Estimated by a model fitted to DFT

| Formula | Theory | Remark | Work of separation [J/m²] |
|---|---|---|---|
| Sb(0001)/WSi2(110) interface | ML-estimated r2SCAN+rVV10 | this method has passed no lab check, and failed one on pairs that react | 1.46 |
| Ta2C(01-11) on Cu3Sn(001) | ML-estimated r2SCAN+rVV10 | - | 2.78 |
| CuAu(101)/Re-terminated ReB2(0001) interface | ML-estimated r2SCAN+rVV10 | this method has passed no lab check, and failed one on pairs that react | 3.74 |
| ZnF2(101) on MgF2(101) | ML-estimated r2SCAN+rVV10 | - | 1.78 |